Estimated by a model fitted to DFT

With surrogate DFT-r2SCAN, we obtain for diffusion of interstitial Pt in rhombohedral lithium metatantalate (space group R3c) (2+ charge state) a migration barrier of 1.94 eV.
With ML-predicted DFT-r2SCAN, we obtain for diffusion of interstitial Mn in β-gallium sesquioxide (space group C2/m) (neutral charge state) a migration barrier of 0.11 eV.